Estimates from a network trained on simulations (not simulated directly)

ML-hybrid DFT (HSE06) predicts that a-As36Sb9Se55 (remark: a learned potential made the glass) has a predicted gap without tail states of 2.1 eV.

ML-r²SCAN+rVV10 gives Ba3V2O8(01-12) on a CaZn2As2(10-11) substrate, fit 3 (remark: this method failed a lab check) a work of separation of 0.6 J/m².

ML-r²SCAN with HSE06 band edges gives SiGe(110) covered by Hf5Ga3 (remark: this method failed a lab check) an electron barrier of 0.6 eV.

ML-DFT (r2SCAN) predicts that B10Fe76Zr14 amorphous alloy (remark: a learned potential made the glass) has a density of 7.3 g/cm³.

ML-DFT (r2SCAN) predicts that the lanthanum scandium aluminum oxide La3ScAl2O9 (P-3c1) has a static dielectric constant of 32.

ML-DFT (r2SCAN) gives Y14Cu5Sn6 (P-3m1) a predicted band gap of 0.0 eV.

ML-r²SCAN+rVV10 with HSE06 band edges gives Fm-3m Ag(111) on R-3c CaCO3(10-14) (remark: this method failed a lab check) an electron barrier of 3.5 eV.

ML-r²SCAN+rVV10 gives monolayer HfSe2 on ZrSiS a unrelaxed work of separation of 0.3 J/m².